Approximate values: calculated results with some random noise added.

The value we adopt for the approximate r2SCAN change in the band offsets of In0.25Ga0.75As relative to GaAs of nitrogen substituted for arsenic at the interface of In0.25Ga0.75As grown on GaAs(001) (1.56×10¹⁴ per cm²) is about 0.0 eV.
For the Mn-on-Al or Mn-on-Ga substitutional defect at the interface of AlN on (0001) GaN (2.85×10¹⁴ per cm²) (remark: a nearly equal site gives another shift), we find the approximate HSE06 change in the band offsets of AlN relative to GaN to be -0.21 eV.
Approximate HSE06 change in the band offsets of Al0.25Ga0.75N relative to GaN for the Sc-on-Al or Sc-on-Ga substitutional defect at the interface of Al0.25Ga0.75N on (0001) GaN (2.85×10¹⁴ per cm²): 0.00 eV.
According to approximate HSE06, the band offset shift (GaAs − Ge) for the GaAs/Ge(110) heterojunction with Sn replacing an interfacial Ge atom (1.46×10¹⁴ per cm²) equals 0.00 eV.
For the B-on-Ga or B-on-In substitutional defect at the interface of In0.5Ga0.5P on (001) GaAs (0.78×10¹⁴ per cm²), the change in the band offsets of In0.5Ga0.5P relative to GaAs expected from approximate r2SCAN is about 0.0 eV.
Approximate HSE06 predicts the change in the band offsets of In0.5Al0.5P relative to In0.5Ga0.5P for antimony substituted for phosphorus at the interface of In0.5Al0.5P grown on In0.5Ga0.5P(001) (1.55×10¹⁴ per cm²) to be about 0.0 eV.
Method: approximate r2SCAN; property: band offset shift (Ge − Si0.25Ge0.75); structure: Ge on (001)-oriented Si0.25Ge0.75 with Pb occupying Ge or Si lattice sites at the interface (0.79×10¹⁴ per cm²) (remark: the alloy is an ordered stand-in); value: about 0.00 eV.
[approximate HSE06] The change in the band offsets of In0.5Ga0.5As relative to InP for the Sb-on-As or Sb-on-P substitutional defect at the interface of In0.5Ga0.5As on (001) InP (1.43×10¹⁴ per cm²) is about 0.00 eV.
The band offset shift (Si0.75Ge0.25 − Si) that approximate HSE06 assigns to C_Ge or C_Si at the Si0.75Ge0.25/Si(110) interface (1.19×10¹⁴ per cm²) (remark: the alloy is an ordered stand-in) is -0.02 eV.
For a system consisting of the GaP/Si(001) heterojunction with C replacing an interfacial Si atom (0.84×10¹⁴ per cm²), the approximate r2SCAN band offset shift (GaP − Si) is about 0.02 eV.
Within approximate HSE06, the change in the band offsets of In0.5Ga0.5As relative to InP for the B-on-Ga or B-on-In substitutional defect at the interface of In0.5Ga0.5As on (001) InP (1.43×10¹⁴ per cm²) comes to about 0.0 eV.
In the approximate r2SCAN description of nitrogen substituted for antimony at the interface of InAs grown on GaSb(001) (0.66×10¹⁴ per cm²), the change in the band offsets of InAs relative to GaSb is 0.05 eV.
Turning to the Al-on-Ga or Al-on-In substitutional defect at the interface of In0.25Ga0.75N on (0001) GaN (2.85×10¹⁴ per cm²), the approximate r2SCAN change in the band offsets of In0.25Ga0.75N relative to GaN amounts to about 0.04 eV.
As for arsenic substituted for phosphorus at the interface of In0.5Al0.5P grown on In0.5Ga0.5P(001) (1.55×10¹⁴ per cm²), the change in the band offsets of In0.5Al0.5P relative to In0.5Ga0.5P with approximate r2SCAN comes out at 0.00 eV.
The approximate r2SCAN data give the band offset shift (Si − Si0.75Ge0.25) for substitutional Sn on Ge or Si sites at the Si/Si0.75Ge0.25(001) heterointerface (0.41×10¹⁴ per cm²) (remark: the alloy is an ordered stand-in) as -0.01 eV.
What does approximate r2SCAN give for the band offset shift (Si0.75Ge0.25 − Si) of O as an interstitial at the interface of Si0.75Ge0.25 on Si(110) (1.19×10¹⁴ per cm²) (remark: the alloy is an ordered stand-in)? 0.0 eV.
The approximate r2SCAN data give the band offset shift (GaAs − Ge) for Sn in place of Ge at the interface of GaAs on Ge(110) (0.73×10¹⁴ per cm²) as -0.02 eV.
The table lists the approximate HSE06 change in the band offsets of AlAs relative to GaAs for oxygen substituted for arsenic at the interface of AlAs grown on GaAs(001) (1.56×10¹⁴ per cm²) (remark: a nearly equal site gives another shift) as 0.03 eV.
